Na3Ca4(PO4)3(TeO3) in P63
functional: ML-r2SCANh
remark: without LO-TO splitting
top optical phonon: 1150 cm⁻¹

Mo<sub>7</sub>Lu<sub>7</sub>O<sub>30</sub> in Pc
functional: ML-PBEsol+U
remark: without LO-TO splitting
top optical phonon: 909 cm⁻¹

Pt(100)/ZnAs<sub>2</sub>(100) interface
functional: ML-r2SCAN+rVV10 with HSE06 band edges
remark: this method failed a lab check
electron barrier: 0.50 eV

amorphous Ge75Ta25 oxynitride with 27% N
functional: ML-DFT (r2SCAN)
remark: a learned potential made the glass
formation energy: -1.84 eV/atom

AlN(0001) covered by Hf<sub>5</sub>Sn<sub>3</sub>
functional: ML-DFT (r2SCAN)
interface energy: 1.95 J/m²

ZnTe (zinc telluride), (100) facet, from the bulk band edges
functional: ML-hybrid DFT (HSE06)
ionization potential: 5.41 eV

amorphous Ge23Si14As4Te59
functional: ML-r2SCAN with HSE06's shift
remark: a learned potential made the glass; this method failed a lab check
predicted Tauc gap: 0.70 eV

Ga<sub>2</sub>Y<sub>5</sub>Se<sub>5</sub>S in P3
functional: ML-r2SCAN+rVV10
shear modulus: 41.3 GPa

Mn<sub>7</sub>MgCl<sub>16</sub> in Fmm2
functional: ML-r2SCAN+U+rVV10
bulk modulus: 32.4 GPa

Au(111)/Pb<sub>2</sub>O<sub>3</sub>(10-1) interface
functional: ML-r2SCAN+rVV10 with HSE06 band edges
remark: this method failed a lab check
electron barrier: 0.45 eV

CuLu<sub>2</sub>LiSe<sub>4</sub> in P2/m
functional: ML-DFT (r2SCAN)
energy of formation: -1.61 eV per atom

Li3Sc3Zn4Ga3Cu5 in C2
functional: ML-DFT (r2SCAN)
shear modulus: 50 GPa